Approximate values: calculated results with some random noise added.

Method: approximate r2SCAN; property: segregation energy E_seg from the Si0.5Ge0.5 interior; structure: Te in place of Ge or Si at the interface of Si0.5Ge0.5 on Si(111) (0.65×10¹⁴ per cm²) (remark: the alloy is an ordered stand-in); value: about -0.05 eV.
Based on approximate r2SCAN, the peak energy of the highest guest-atom jump for diffusion of the Ti_Ag-Va_Ag complex in fcc Ag (Fm-3m) is estimated at 0.7 eV.
With approximate r²SCAN+rVV10 with HSE06 band edges, the VBM of the film relative to the substrate for SrO(100) deposited on polar orthorhombic ZrO2(100) is 0.71 eV.
The (6+/8+) transition level above the valence band for the nitrogen–sulfur complex (N_i–S_O) in monoclinic HfO2 (P21/c) (remark: S_O–N_i(+8) may not be converged; S_O–N_i(+6) may not be converged; S_O–N_i can rearrange into a lower defect; a level of S_O–N_i may be missing), according to approximate HSE06, is 0.5 eV.
For the vacancy–titanium complex (Va_Hf–Ti_Hf) in ferroelectric orthorhombic HfO2 (remark: Ti_Hf–v_Hf(+2) can rearrange into a lower defect; the host may rearrange around Ti_Hf–v_Hf(+2); the host may rearrange around Ti_Hf–v_Hf(0); Ti_Hf–v_Hf can rearrange into a lower defect), the (0/2+) transition level above the valence band at the approximate r2SCAN level of theory is about -0.05 eV.
System: As_i diffusion in zinc blende ZnSe (F-43m, q = -1) (remark: In r2SCAN, at the highest saddle, a mostly filled level lies 0.18 eV above the host's conduction edge, so with that method's gap the defect may not hold this charge there); functional: approximate r2SCAN; E_m (3D): 0.79 eV.
Method: approximate HSE06; property: pairing energy (neutral pair from neutral constituents, > 0 is attractive); structure: Bi on Ge's site next to C on Ge's site in diamond-cubic Ge (Fd-3m); value: about -0.45 eV.
For the P_Si defect coordinated to 1 Ti and 4 Si at site 1 in plane 2 of Si/a-Ti0.50Si0.50 junction sample 11, the segregation energy ΔE_seg vs. bulk expected from approximate r²SCAN (VASP, relaxed) is -0.5 eV.
The table lists the approximate HSE06 metastable (-/0) acceptor level below the conduction band for N on O's site next to Si on Al's site in α-Al2O3 (R-3c) as 0.14 eV.
Note on MoO3 on MoSi2N4 (remark: unreliable, as it has next to no gap): CBM of the top layer relative to the bottom layer with approximate r²SCAN+rVV10 with HSE06 band edges is -1.3 eV.
[approximate r2SCAN] The solute-vacancy binding energy (positive = attractive) for diffusion of the Zr_Ag-Va_Ag complex in fcc Ag (Fm-3m) is about -0.1 eV.
If you need the CBM of the second layer relative to the first layer for Hg0.0625Zn0.6875Cd0.25Se/ZnSe on GaAs(001), approximate HSE06 + spin-orbit coupling gives about 0.6 eV.
For reference, the approximate r2SCAN grain-boundary segregation free energy ΔG_seg for the Ag host with Cd solute at T = 550 K is about 0.02 eV.
The approximate r2SCAN result for the E_rel (lowest found at r = 4.56 Å, q = +2, zero at the nearest pair) of S on O's site next to a vacancy of O in wurtzite ZnO (P63mc) is 0.32 eV.
For a system consisting of Sc substituting for Ga or In at the In0.5Ga0.5P/GaAs(001) interface (impurity sheet density 1.56×10¹⁴ cm⁻²), the approximate HSE06 segregation energy E_seg from the In0.5Ga0.5P interior is about 0.07 eV.
For the CBM of the second layer relative to the first layer for PbTiO3/Sr0.5Pb0.5TiO3 on SrTiO3(001) (remark: this method failed a lab check: barrier for electrons), the approximate dielectric-dependent hybrid + spin-orbit coupling value is about 0.1 eV.
